Estimates for ideal, clean interfaces

ML-r²SCAN+rVV10 run on P4/mmm CoPt(001) on Cmcm ZrSi2(021) finished: interface separation energy = 4.13 J m⁻²
ML-r²SCAN+rVV10 run on CuZn(110)/Si2N2O(010) interface (remark: this method failed its lab check) finished: work of interfacial separation per unit area = 1.79 J m⁻²
ML-r²SCAN+rVV10 run on film of P42/mnm Ti2N(111) on I4/mmm In(101) finished: interface separation energy = 2.44 J m⁻²
ML-r²SCAN+rVV10 run on film of Fd-3m C(100) on Fm-3m RbI(100) finished: interface separation energy = 0.34 J m⁻²
ML-r²SCAN+rVV10 run on film of P-62m Pd2Si(0001) on Fm-3m ZrO2(111) (remark: this method failed a lab check: work of separation) finished: interface separation energy = 1.21 J m⁻²
ML-r²SCAN+rVV10 run on film of Pnma SrIn2O4(001) on I4/mmm Ba2ZrS4(001) finished: interface separation energy = 0.99 J m⁻²
ML-r²SCAN+rVV10 run on film of Fm-3m Al(100) on I41md NbP(001) finished: interface separation energy = 3.6 J m⁻²
ML-r²SCAN+rVV10 run on film of Pm-3n V3Si(110) on F-43m InSb(110) (remark: this method failed a lab check: work of separation) finished: interface separation energy = 2.94 J m⁻²
ML-r²SCAN+rVV10 run on P-3m1 Co2AlSi2(11-20) on Im-3m W(110) finished: interface separation energy = 4.77 J m⁻²
ML-r²SCAN+rVV10 run on film of Pnma PtSi(101) on Pm-3m HoRh(110) finished: interface separation energy = 3.1 J m⁻²
ML-r²SCAN+rVV10 run on CoAl(110)/MgCO3(10−14) interface (remark: this method failed a lab check: a work of adhesion's change between two substrates) finished: work of interfacial separation per unit area = 0.47 J m⁻²
ML-r²SCAN+rVV10 run on Cu3Au(111)/NiSi(210) interface (remark: this method has passed no lab check, and failed one on pairs that react) finished: work of interfacial separation per unit area = 2.92 J m⁻²
ML-r²SCAN+rVV10 run on film of Pm-3m LaMg(110) on Fd-3m La2Zr2O7(110) (remark: this method failed a lab check: work of separation) finished: interface separation energy = 1.2 J m⁻²
ML-r²SCAN+rVV10 run on film of P-62m CaAgAs(0001) on I4/mmm Ba2PbO4(112) finished: interface separation energy = 1.58 J m⁻²
ML-r²SCAN+rVV10 run on film of P-3m1 Co2AlSi2(11-20) on P63/mmc Ti3AlC2(0001) finished: interface separation energy = 4.38 J m⁻²
ML-r²SCAN+rVV10 run on film of P63/mmc Ti3SiC2(0001) on P21/m Pt6Si5(001) finished: interface separation energy = 4.72 J m⁻²
ML-r²SCAN+rVV10 run on film of C2/m Ni3Sn4(20-1) on Fm-3m NdS(100) finished: interface separation energy = 1.56 J m⁻²
ML-r²SCAN+rVV10 run on film of Imma NiFe2O4(100) [spinel (110)] on Pnma GdScO3(001) finished: interface separation energy = 3.11 J m⁻²
ML-r²SCAN+rVV10 run on film of Pnnm CuSe2(010) on P3221 SiO2(10-10) (remark: this method failed a lab check: work of separation) finished: interface separation energy = 1.27 J m⁻²
ML-r²SCAN+rVV10 run on film of Im-3m Ra(110) on Im-3m Nb(110) finished: interface separation energy = 1.4 J m⁻²
ML-r²SCAN+rVV10 run on film of Fm-3m TiN(100) on Pa-3 MgSe2(100) (remark: this method failed a lab check: work of separation) finished: interface separation energy = 0.78 J m⁻²
ML-r²SCAN+rVV10 run on film of Pm-3m TbMg(100) on P6/mmm ScB2(11-20) finished: interface separation energy = 3.08 J m⁻²
ML-r²SCAN+rVV10 run on film of Pnma IrSi(101) on Fddd RuAl2(101) (remark: this method failed a lab check: work of separation) finished: interface separation energy = 3.7 J m⁻²
ML-r²SCAN+rVV10 run on P-62m TaN(10-10) on Pm-3n Nb3Te(110) finished: interface separation energy = 4.74 J m⁻²
ML-r²SCAN+rVV10 run on film of Cmcm NbB(001) on P21/m Pt6Si5(001) finished: interface separation energy = 3.72 J m⁻²
ML-r²SCAN+rVV10 run on film of C2/c ZrMo2O8(001) on I41/amd LuVO4(100) finished: interface separation energy = 0.64 J m⁻²
ML-r²SCAN+rVV10 run on film of Fm-3m VH2(111) on Fd-3m HfMo2(100) finished: interface separation energy = 3.45 J m⁻²
ML-r²SCAN+rVV10 run on film of P63/mmc Pm(0001) on P4/nmm LaOF(101) (remark: this method failed a lab check: work of separation) finished: interface separation energy = 1.17 J m⁻²
ML-r²SCAN+rVV10 run on film of P63/mmc Nd(0001) on C2/m Y2Si2O7(110) (remark: this method failed a lab check: work of separation) finished: interface separation energy = 1.1 J m⁻²
ML-r²SCAN+rVV10 run on film of Fm-3m Co2FeAl(111) on Fm-3m ZrC(100) finished: interface separation energy = 3.49 J m⁻²
ML-r²SCAN+rVV10 run on film of P-62m CaAgAs(10-10) on Pmn21 Ag3PS4(100) finished: interface separation energy = 1.41 J m⁻²
ML-r²SCAN+rVV10 run on film of Fd-3m YIr2(111) on I4/mmm Ca4As2O(101) (remark: this method failed a lab check: work of separation) finished: interface separation energy = 1.94 J m⁻²